{"formula": "CsNaTe", "sg": "P4/nmm", "case": "N on Te's site, in the growth that favours it most", "xc": "ML-r2SCAN+rVV10 with HSE06 band edges", "remark": "further charges may be stable", "formation energy with Fermi level at valence band top (charge +2) [eV]": 1.2}